Learned estimates of DFT results for possibly hypothetical materials (not calculations):

Within ML-r2SCAN+rVV10, monoclinic SnTeSe4 [C2/m] is found to have a predicted derivative of the smallest direct gap with respect to ln V of 2.34 eV.
Within ML-r2SCAN+U and HSE06, Ag2AsTaO6 [R3] is found to have a highest polar longitudinal optical phonon frequency of 768 cm^-1.
rhombohedral Na2YWO4(PO4) [R3m] was studied in ML-r2SCAN, where its gap to the next-higher conduction band equals 0.03 eV.
Within ML-r2SCAN, HfTl2AsF14 [C2/m] is found to have an electron effective mass along [001] of 2.9 m_e.